Estimated by a model fitted to DFT

orthorhombic CaTi<sub>2</sub>O<sub>4</sub>(001) on top of orthorhombic SrCO<sub>3</sub>(100) by ML-estimated r2SCAN+rVV10 (remark: this method failed a lab check: work of separation) → interfacial work of separation 1.1 J/m^2
Im-3m Na(100) on P4/nmm CaHI(001) by ML-estimated r2SCAN+rVV10 (remark: this method failed a lab check: work of separation) → interfacial work of separation 0.17 J/m^2
Ag(001)/NaCl(001) by ML-estimated r2SCAN+rVV10 (remark: this method failed a lab check: a work of adhesion's change between two substrates) → interfacial work of separation 0.39 J/m^2
orthorhombic PtGe(001) on top of tetragonal Si<sub>3</sub>Ge(110) [diamond structure (100)] by ML-estimated r2SCAN+rVV10 (remark: this method failed a lab check: work of separation) → interfacial work of separation 2.59 J/m^2
rhombohedral KNdTe<sub>2</sub>(0001) on top of trigonal CaMg<sub>2</sub>Bi<sub>2</sub>(0001) by ML-estimated r2SCAN+rVV10 → interfacial work of separation 0.44 J/m^2
monoclinic Sr<sub>2</sub>Ru<sub>3</sub>O<sub>10</sub>(100) on top of B2 ThTe(110) by ML-estimated r2SCAN+rVV10 → interfacial work of separation 4.53 J/m^2
fcc Cu(100) on top of tetragonal LaOF(100) by ML-estimated r2SCAN+rVV10 (remark: this method failed a lab check: work of separation) → interfacial work of separation 0.75 J/m^2
rhombohedral CuFeO<sub>2</sub>(01-12) on top of cubic InAs(100) by ML-estimated r2SCAN+rVV10 → interfacial work of separation 0.91 J/m^2
orthorhombic ZrSi(001) on top of hexagonal Ru(10-11) by ML-estimated r2SCAN+rVV10 → interfacial work of separation 4.75 J/m^2
CuPd(110)/C-terminated Ti<sub>3</sub>AlC(001) by ML-estimated r2SCAN+rVV10 (remark: this method has passed no lab check, and failed one on pairs that react) → interfacial work of separation 3.42 J/m^2
Fm-3m DyH2(110) on Pm-3m FeNi3(110) by ML-estimated r2SCAN+rVV10 → interfacial work of separation 3.06 J/m^2
TiN(001)/ReO<sub>3</sub>(110) by ML-estimated r2SCAN+rVV10 (remark: this method has passed no lab check, and failed one on pairs that react) → interfacial work of separation 1.45 J/m^2